Values estimated by a neural network for materials that may not exist:

formula  symmetry  method  remark  highest-frequency Γ mode without LO–TO splitting [cm⁻¹]
Zn4P6SeN12  #217  ML-DFT-r2SCAN  without LO-TO splitting  1120
CsCuF6  P312  ML-DFT-r2SCAN  without LO-TO splitting  649
Dy4Ta3GaFeS13  P21  ML-DFT-r2SCAN  without LO-TO splitting  411
La2MoO6  P21/c  ML-DFT-r2SCAN  without LO-TO splitting  799